Learned estimates of DFT results for possibly hypothetical materials

[ML-r2SCAN meta-GGA] Fe4Pd4Pt in I4/mmm, #139: minimum unscreened plasma energy over polarizations = 5.55 eV